Approximate values: calculated results with some random noise added.

Our approximate r2SCAN+rVV10 with HSE06 band edges estimate of the CBO (top layer relative to the bottom layer) for PdS2 on CdI2 is -0.13 eV.
The entry for 1L-SnO/1L-CdBr2 records the approximate r2SCAN+rVV10 with HSE06 band edges CBO (top layer relative to the bottom layer) as about 1.52 eV.
System: WSe2 on MoSeS; functional: approximate r2SCAN+rVV10 with HSE06 band edges; CBO (top layer relative to the bottom layer): 1.09 eV.
Here the CBO (top layer relative to the bottom layer) for 1L-PbFI/1L-SnSe2 is given by approximate r2SCAN+rVV10 with HSE06 band edges as 0.98 eV.
Note on 1L-BiOCl/1L-TiNBr: CBO (top layer relative to the bottom layer) with approximate r2SCAN+rVV10 with HSE06 band edges is 0.39 eV.
Modelling 1L-Mo0.25W0.75Te2/1L-MoS2 with approximate r2SCAN+rVV10 with HSE06 band edges, one finds that the CBO (top layer relative to the bottom layer) is about 0.35 eV.
